ScTiNbB6 (space group P6mm)
functional: ML-r2SCAN
modulus of rigidity (G): 246 GPa